Compound	Space group	Case	Theory	Result
Hf3Pt4Bi2Sb2	I-42m	at 300 K	ML-r2SCAN meta-GGA	isotopically pure lattice thermal conductivity 7.5 W/mK
monoclinic Ag3ZnIn	C2/m	-	ML-r2SCAN meta-GGA	Drude plasma energy ħΩ_p 6.83 eV